According to ML-r²SCAN+rVV10, orthorhombic Al3YN4 (space group Pccm, No. 49) has an estimated least direct gap of 2.75 eV. At the ML-r²SCAN level, hexagonal SnIrZr (space group P-62m, No. 189) shows a resistivity times mean free path of 37.5 ×10⁻¹⁶ Ω m². At the ML-r²SCAN + spin-orbit coupling level, tetragonal CdNa2CsCl5 (space group I4/mcm, No. 140) shows a valence spin splitting coefficient α of 0.0000 eV Å. According to ML-r²SCAN, orthorhombic GaCe2 (space group Pnma, No. 62) has an elastic constant (C33) of 72 GPa.